Compound & Method & Remark & Threshold voltage shift [V] \\
\hline
amorphous SiO2/HfO2 with an oxide layer of 50% Nb and 50% Sc & ML-r²SCAN & a learned potential made the glass; this method failed a lab check; the HfO2 is largely crystalline & -0.11 \\